Within ML-r²SCAN, Na5Zr2Nb3H12O20(01-1) surface in P-1, No. 2 is found to have a specific surface energy of 0.41 J/m².
Within ML-r²SCAN, AgScSi2P4(103) surface in I-4, No. 82 is found to have a specific surface energy of 0.84 J/m².